Estimates for ideal, clean interfaces

Q: What does ML-estimated r²SCAN+rVV10 give for Fm-3m CaF2(110) on I41/a BaAu2O4(112)?
A: The W_sep is 0.92 J m-2.

Q: What does ML-estimated r²SCAN+rVV10 give for Y(0001) in contact with MgSiN2(100) (β-NaFeO2 type) (remark: this method failed its lab check)?
A: The W_sep is 2.47 J m-2.

Q: What does ML-estimated r²SCAN+rVV10 give for Ga(010) in contact with BaO-ended BaTiO3(001) (cubic perovskite type) (remark: this method failed a lab check: a work of adhesion's change between two substrates)?
A: The W_sep is 0.59 J m-2.

Task: estimate the ML-estimated r²SCAN+rVV10 result for orthorhombic Y4C5(100)/zircon-type CaCrO4(110) (remark: this method failed a lab check: work of separation).
Answer: W_sep 2.2 J m-2

Q: What does ML-estimated r²SCAN+rVV10 give for K(110) in contact with HfSiO4(100) (zircon type) (remark: this method failed a lab check: a work of adhesion's change between two substrates)?
A: The W_sep is 0.69 J m-2.

Task: estimate the ML-estimated r²SCAN+rVV10 result for β-W(100)/tetragonal Hf3Ge2(100).
Answer: W_sep 4.85 J m-2

Task: estimate the ML-estimated r²SCAN+rVV10 result for P4/mmm NbRu(110) on R-3m Ti5Al2C3(0001).
Answer: W_sep 4.93 J m-2

Q: What does ML-estimated r²SCAN+rVV10 give for orthorhombic Pd3S(111)/rhombohedral RbHoS2(0001) (remark: this method failed a lab check: work of separation)?
A: The W_sep is 0.47 J m-2.

Task: estimate the ML-estimated r²SCAN+rVV10 result for Pmmn Ag3Sn(001) on I41/amd LuVO4(100) (remark: this method failed a lab check: work of separation).
Answer: W_sep 0.56 J m-2

Task: estimate the ML-estimated r²SCAN+rVV10 result for cubic DyH2(110)/cubic CsCl(110) (remark: this method failed a lab check: work of separation).
Answer: W_sep 0.33 J m-2

Q: What does ML-estimated r²SCAN+rVV10 give for tetragonal CuInSe2(110)/cubic Li2S(110)?
A: The W_sep is 1.03 J m-2.

Q: What does ML-estimated r²SCAN+rVV10 give for fcc Ag(110)/rhombohedral Ni3C(10-14)?
A: The W_sep is 2.94 J m-2.

Q: What does ML-estimated r²SCAN+rVV10 give for orthorhombic RbO(011)/cubic KBr(100)?
A: The W_sep is 0.23 J m-2.

Task: estimate the ML-estimated r²SCAN+rVV10 result for cubic GaSb(100)/tetragonal K2MgH4(001).
Answer: W_sep 0.33 J m-2

Task: estimate the ML-estimated r²SCAN+rVV10 result for cubic TiW(110) [bcc (110)]/scheelite-type ZrGeO4(112) (remark: this method failed a lab check: work of separation).
Answer: W_sep 3.37 J m-2

Task: estimate the ML-estimated r²SCAN+rVV10 result for cubic LaSn3(100)/fcc Cu(100).
Answer: W_sep 2.25 J m-2

Q: What does ML-estimated r²SCAN+rVV10 give for rhombohedral Cs2O(0001)/trigonal BaMg2P2(0001)?
A: The W_sep is 0.26 J m-2.

Q: What does ML-estimated r²SCAN+rVV10 give for L12 ThRh3(110)/tetragonal NbAs(001)?
A: The W_sep is 4.95 J m-2.

Task: estimate the ML-estimated r²SCAN+rVV10 result for fcc Pd(100)/C15 YPt2(111).
Answer: W_sep 4.27 J m-2

Task: estimate the ML-estimated r²SCAN+rVV10 result for α-Pt2Si(101)/InSe(0001) [P63/mmc] (remark: this method failed a lab check: work of separation).
Answer: W_sep 0.96 J m-2

Q: What does ML-estimated r²SCAN+rVV10 give for α2-Ti3Al(20-21)/orthorhombic Pd2B(101)?
A: The W_sep is 4.13 J m-2.

Task: estimate the ML-estimated r²SCAN+rVV10 result for cubic Pd3Sn(100)/tetragonal CuAu(001).
Answer: W_sep 4.4 J m-2

Q: What does ML-estimated r²SCAN+rVV10 give for body-centered tetragonal In(101)/bcc Na(110)?
A: The W_sep is 0.94 J m-2.

Q: What does ML-estimated r²SCAN+rVV10 give for Fm-3m Pt(110) on R-3m RbTbSe2(10-14) (remark: this method failed a lab check: work of separation)?
A: The W_sep is 1.6 J m-2.

Q: What does ML-estimated r²SCAN+rVV10 give for P21/c Pd7Se2(001) on P63/mcm Hf5Al3N(10-10)?
A: The W_sep is 3.94 J m-2.

Task: estimate the ML-estimated r²SCAN+rVV10 result for tetragonal Mo3B2(110)/hexagonal AlB2(10-11).
Answer: W_sep 5.04 J m-2

Q: What does ML-estimated r²SCAN+rVV10 give for cubic ZrMo2(110)/CsCl-type YbIn(100)?
A: The W_sep is 3.08 J m-2.

Q: What does ML-estimated r²SCAN+rVV10 give for α-V2C(110)/cubic HfRu(110)?
A: The W_sep is 4.15 J m-2.

Q: What does ML-estimated r²SCAN+rVV10 give for cubic TiC(100)/anti-PbCl2-type Cs2S(001) (remark: this method failed a lab check: work of separation)?
A: The W_sep is 0.42 J m-2.

Task: estimate the ML-estimated r²SCAN+rVV10 result for Pnma Ni3B(010) on Cmcm NbB(001).
Answer: W_sep 5.64 J m-2

Task: estimate the ML-estimated r²SCAN+rVV10 result for tetragonal InGaAs2(112) [zincblende (110)]/cubic Ag3PO4(110).
Answer: W_sep 1.12 J m-2

Q: What does ML-estimated r²SCAN+rVV10 give for trigonal Ag2F(01-11)/monoclinic TiO(20-1)?
A: The W_sep is 2.55 J m-2.